Estimates from a network trained on simulations for real and hypothetical materials

PbGa3Te4 (C2/m)
functional: ML-r2SCAN+rVV10
bulk modulus: 23.3 GPa

NaLa2VO6 (C2/m), temp. 300 K
functional: ML-r²SCAN
monoisotopic lattice thermal conductivity: 3.4 W/m-K

(01-18) HfZr2W3C5 surface (R-3m)
functional: ML-RPBE
adsorption energy of atomic hydrogen at the GGA-RPBE level: -0.53 eV

BaHf6Si3Bi (I4/mmm)
functional: ML-r²SCAN
predicted band gap: 0.00 eV